Source of all values: a machine-learned model estimating the named method's output, not calculations or measurements. Some random noise has been added.

ML-estimated HSE06 defect binding energy (pair and separate parts all uncharged, positive means bound) for an interstitial vanadium atom in the first coordination shell of the C-on-O substitution in ZnO (P63mc): 4.7 eV.
Within ML-estimated HSE06, the neutral-pair binding energy for Sr on the Zr sublattice and the V_O defect side by side in ZrSiO4 comes to 7.1 eV.
According to ML-estimated HSE06, the neutral complex binding energy for substitutional Si on the N site and a single Cd atom replacing Al in adjacent positions in the AlN lattice equals about 2.0 eV.
Evaluating the solute segregation energy (energy with the dopant at its preferred interface site less that with it in the semiconductor) for Be at a site normally held by Si at the interface between Ni3Sb and Si(111) (remark: an idealized interface) with ML-estimated r2SCAN gives -1.59 eV.
The neutral complex binding energy that ML-estimated HSE06 assigns to Cl on a host lattice site and Ru on a host lattice site side by side in Ge (Fd-3m) is 1.5 eV.
When the Ca(111)/aluminium diboride-type ScB2(10-11) boundary decorated with Cl at a coverage of 1.00 ML (remark: not checked against measurements) is treated with ML-estimated r2SCAN, the work of separation (relaxed separated slabs minus the joined interface, per unit area, with the impurity on its preferred side) is 1.1 J/m².
According to ML-estimated HSE06, the pair binding strength (energy by which the neutral pair lies below its separate neutral constituents) for an extra Zn atom between lattice sites directly beside the Sr-on-Zn substitution in wurtzite ZnO equals about 0.5 eV.
